Machine-learning estimates, not calculations

Crystal	Method	Work of separation [J/m²]
film of Ti4O5(100) on Ni3Sn4(20-1)	estimated r2SCAN+rVV10	2.26